Neural-network predictions for possibly hypothetical materials (not first-principles results).

| Formula | Symmetry | Method | Remark | Result |
|---|---|---|---|---|
| Hf3Si4Bi3 | P4/mmm | ML-r²SCAN+rVV10 | - | V/N 21.1 Å³/atom |
| cubic Sr4B3NbO12 | Im-3m, No. 229 | ML-r²SCAN+U | - | κ_min 1.34 W/mK |
| glassy oxygen (2.249 g/cc) | - | ML-r²SCAN+rVV10 | a learned potential made the glass; the potential biases the coordination | average number of nearest neighbors per atom 3.8 |
| SrLa6Ag6IrRh2 | P42/nnm | ML-r2SCAN | - | universal anisotropy factor A_U 0.35 |
| monoclinic manganese titanium selenide Mn2TiSe6 | C2/m, No. 12 | ML-r²SCAN+rVV10 | - | maximum phonon gap 4 cm^-1 |
| tetragonal calcium iridium tin germanide Ca2Ir4SnGe3 | P-4m2, No. 115 | ML-r2SCAN | - | formation energy E_f calculated with spin–orbit coupling (SOC) -0.62 eV atom⁻¹ |
| rhombohedral indium manganese fluoride InMnF5 | R-3m, No. 166 | ML-r²SCAN+U | - | ratio of bulk to shear moduli (K/G) 2.76 |
| monoclinic zinc titanium oxide Zn2TiO4 | C2/m, No. 12 | ML-r2SCAN | - | hole-polaron binding energy E_b 234 meV |
| monoclinic barium manganese nitride Ba2MnN2 | C2/m, No. 12 | ML-r2SCAN | - | elastic modulus c44 23.6 GPa |
| Mg(0001)/Ti-terminated Ti2AlC(0001) (211 MAX structure) | - | ML-r²SCAN+rVV10 | - | interface spacing 2.60 Å |
| Ar(100) (Fm-3m) grown on SnO2(100) (P4_2/mnm) | - | ML-r²SCAN+rVV10 | - | potential step due to the interface dipole -0.36 eV |
| monoclinic Ba6V4Sb2O21 | C2/c, No. 15 | ML-r2SCAN | - | elastic modulus c33 118 GPa |
| Sb4CoMn7O18 | P2 | ML-HSE06 | - | estimated minimum direct energy gap 2.04 eV |
| monoclinic C4H5O2P3 | P2_1, No. 4 | ML-r²SCAN+rVV10 | - | energy separation between the two highest valence bands 0.002 eV |
| cubic cesium silver gadolinium chloride Cs2AgGdCl6 | Fm-3m, No. 225 | ML-r²SCAN+rVV10 | - | hole density-of-states effective mass 4.8 m_e |
| BaMg2Sc2N4 | Cm | ML-r2SCAN | - | hole polaron effective mass 2.50 m_e |